ML estimates for known or invented materials (not first-principles results)

Y6Sr2PtAu (P3) by ML-r²SCAN -> real part of the dielectric function at 633 nm -3.9